compound; functional; remark; W_sep [J/m^2]
Zn(0001) in contact with monoclinic tungsten trioxide-type WO₃(−101); ML-r2SCAN+rVV10; this method failed a lab check; 0.5